Output of a DFT surrogate for materials that may not exist (not calculations)

Calculations on SrCa2Pd6 (space group P-31m, #162) with ML-r²SCAN yield an estimated energy band gap of 0.00 eV. With ML-HSE06 + spin-orbit coupling, we obtain for an In0.3125Ga0.6875As0.125P0.875/GaAs heterostructure, (001) orientation, at the in-plane lattice constant of GaSb (remark: this method failed a lab check) a CBO (second layer relative to the first layer) of -0.22 eV. With ML-r²SCAN with hybrid band edges, we obtain for a Si0.6Hf0.4O1.71N0.19/Ga2AsSb gate stack (remark: a learned potential made the glass; this method failed a lab check) a CBO (insulator relative to the semiconductor) of 3.26 eV. With ML-G0W0 with spin-orbit coupling, we obtain for Ca5In4Au6O20 (space group R32, #155) an estimated energy band gap of 3.51 eV. With ML-r²SCAN+rVV10, we obtain for Pm-3m VIr3(100) on F-43m BAs(110) (remark: this method failed a lab check) a work of separation W_sep of 3.72 J/m². Calculations on Zr7C2 (space group P3) with ML-r²SCAN yield an αV/3 at 300 K of 6.4 ppm/K. Calculations on Cu2CdI3Br (space group Cm, #8) with ML-r²SCAN yield a high-frequency dielectric constant ε∞ (r2SCAN) of 5.05. Calculations on LuAuSi (space group P2/m, #10) with ML-r²SCAN yield an intraband plasma frequency of 2.56 eV.